# Neural-network predictions for known or invented materials (not simulated directly)

ML-r²SCAN+rVV10 predicts that Sn(100) bonded to antifluorite-structured Na2O(111) (remark: this method failed a lab check) has an adhesion work (no more than twice the surface energy of the metal) of 0.42 J/m².
ML-r²SCAN+rVV10 predicts that Cd(0001) on Si2N2O(010) (sinoite structure) (remark: this method failed a lab check) has an adhesion work (no more than twice the surface energy of the metal) of 0.9 J/m².
ML-r²SCAN+rVV10 gives Ti(0001) on Mg-ended KMgF3(001) (cubic perovskite structure) (remark: this method failed a lab check) an adhesion work (no more than twice the surface energy of the metal) of 0.9 J/m².
ML-r²SCAN+rVV10 gives Pt(001) bonded to rock salt-structured ZrN(001) (remark: this method failed a lab check) an adhesion work (no more than twice the surface energy of the metal) of 4.1 J/m².
ML-r²SCAN+rVV10 predicts that Pb(111) on VSi-ended V3Si(001) (A15 structure) (remark: this method failed a lab check) has an adhesion work (no more than twice the surface energy of the metal) of 0.9 J/m².
ML-r²SCAN+rVV10 gives Ag(111) bonded to Sn-terminated 211 MAX-structured Zr2SnC(0001) (remark: this method failed a lab check) an adhesion work (no more than twice the surface energy of the metal) of 2.0 J/m².
ML-r²SCAN+rVV10 gives Cu(001) bonded to O-terminated delafossite-structured PdCoO2(0001) (remark: this method failed a lab check) an adhesion work (no more than twice the surface energy of the metal) of 3.0 J/m².
ML-r²SCAN+rVV10 gives Tl(0001) bonded to rock salt-structured ZrN(110) (remark: this method failed a lab check) an adhesion work (no more than twice the surface energy of the metal) of 0.9 J/m².
ML-r²SCAN+rVV10 predicts that Au(001) bonded to andalusite-structured Al2SiO5(001) (remark: this method failed a lab check) has an adhesion work (no more than twice the surface energy of the metal) of 0.7 J/m².
ML-r²SCAN+rVV10 gives Cu(111) bonded to Mo-terminated CuAl2-structured Mo2B(001) (remark: this method failed a lab check) an adhesion work (no more than twice the surface energy of the metal) of 3.8 J/m².
ML-r²SCAN+rVV10 predicts that Fe(110) bonded to antifluorite-structured Li2O(110) (remark: this method failed a lab check) has an adhesion work (no more than twice the surface energy of the metal) of 1.5 J/m².
ML-r²SCAN+rVV10 gives Ni(001) bonded to TaN-terminated ε-Fe2N-structured Ta2N(11−21) (remark: this method failed a lab check) an adhesion work (no more than twice the surface energy of the metal) of 4.5 J/m².
ML-r²SCAN+rVV10 gives Ga(010) bonded to A-type sesquioxide-structured La2O3(0001) (remark: this method failed a lab check) an adhesion work (no more than twice the surface energy of the metal) of 0.9 J/m².
ML-r²SCAN+rVV10 gives Ag(001) bonded to wurtzite-structured AlN(10−10) (remark: this method failed a lab check) an adhesion work (no more than twice the surface energy of the metal) of 1.5 J/m².
ML-r²SCAN+rVV10 predicts that Co(0001) bonded to Sc-terminated aluminium diboride-structured ScB2(11−21) (remark: this method failed a lab check) has an adhesion work (no more than twice the surface energy of the metal) of 3.0 J/m².
ML-r²SCAN+rVV10 predicts that CuZn(110) bonded to CrB-structured NbB(111) (remark: this method failed a lab check) has an adhesion work (no more than twice the surface energy of the metal) of 3.3 J/m².